Rough figures, taken from calculations and perturbed at random

Compound, Case, Method, Remark, "E_bind (Fermi level at the host's own trapped hole's level, isolated defects minus complex) [eV]"
monoclinic HfO2, Ca_Hf-Ta_Hf pair, approximate HSE, the host may rearrange around Ca_Hf–Ta_Hf(+1); the host may rearrange around Ca_Hf(0), -0.32